Neural-network predictions for known or invented materials

Tl2ScPu2RbKCl12 (space group P-1)
functional: ML-r2SCAN+U+rVV10
effective hole mass: 30.4 m_e

Pd2SnSe2 (space group P63/mmc), (0001) face
functional: ML-r2SCAN meta-GGA
vacuum work function: 5.30 eV

amorphous Ti68Si14Al10Co8
functional: ML-r2SCAN meta-GGA
remark: a learned potential made the glass; the modulus is about 15% above a fully relaxed glass's
Young's modulus E: 125 GPa

W2ZrS8 (space group C2/c), (0 0 1) face
functional: ML-r2SCAN meta-GGA
E_vac − E_VBM: 6.21 eV

non-crystalline AlAsSb (atomic ratio Al:As:Sb = 4:87:9)
functional: ML-r2SCAN+D3
remark: a learned potential made the glass
ΔE_f: -0.02 eV/atom

Au(001) on NbB(111) (CrB structure)
functional: ML-r2SCAN+rVV10
remark: this method failed a lab check
interface separation energy: 3.09 J m-2

BaInZn3 (space group I4mm)
functional: ML-r2SCAN meta-GGA
shear modulus: 19.3 GPa

V3Si on AlN(0001)
functional: ML-r2SCAN meta-GGA
interfacial energy per unit area (γ_int): 2.44 J m-2

SmKP4O12 (space group C2/c), (1 1 -1) face
functional: ML-r2SCAN meta-GGA
remark: 4f levels left out
E_vac − E_VBM: 7.22 eV

HgAgAsO4 (space group Fdd2)
functional: ML-r2SCAN meta-GGA
bulk elastic modulus: 75 GPa

Nb5Si3/InP(100) Schottky contact
functional: ML-r2SCAN with HSE06 band edges
remark: this method failed a lab check
n-type SBH: 0.37 eV

NbRh3 on 3C-SiC(110)
functional: ML-r2SCAN meta-GGA
interfacial energy per unit area (γ_int): 1.89 J m-2

C8H17NSSi (space group P-1)
functional: ML-r2SCAN+rVV10
effective hole mass: 8.9 m_e

BiAuLaNa (space group F-43m), Na vacancy
functional: ML-DD-RSH-CAM
remark: further charges may be stable
(+/0) charge transition level above the VBM: 0.01 eV

RbAsO6 (space group Pca21)
functional: ML-r2SCAN+rVV10
E_form: -0.95 eV/atom

IrTi3O8 (space group P2/c)
functional: ML-HSE06 hybrid DFT
static dielectric constant ε_0: 60.6

Fe (iron) (space group P63/mmc), single iridium impurity atom
functional: ML-r2SCAN meta-GGA
dissolution energy from the elemental solute: -0.38 eV

amorphous Mg17Te48Se35
functional: ML-r2SCAN with HSE06's shift
remark: a learned potential made the glass; this method failed a lab check
predicted optical band gap (Tauc): 0.90 eV

single-layer HfSe2 supported on 1T-TaSe2
functional: ML-r2SCAN+rVV10
ideal work of separation (unrelaxed): 0.26 J m-2

P-3m1 CaMg2As2(0001)/P63/mmc MgMoN2(10-10) interface, fit 2
functional: ML-r2SCAN+rVV10
remark: this method failed a lab check
work of separation per unit area: 1.12 J m-2

non-crystalline ZrN (atomic ratio Zr:N = 73:27)
functional: ML-r2SCAN meta-GGA
remark: a learned potential made the glass
mass density (ρ): 6.44 g/cm3

IrScBiO6 (space group P-3c1)
functional: ML-HSE06 hybrid DFT
predicted band gap: 0.88 eV

Sn3Ba2O8 (space group C2/m)
functional: ML-r2SCAN+rVV10
effective hole mass: 3.4 m_e

Ge3Ca2YAlSn5O18 (space group P21), (1 0 0) face
functional: ML-r2SCAN meta-GGA
surface formation energy: 0.64 J m-2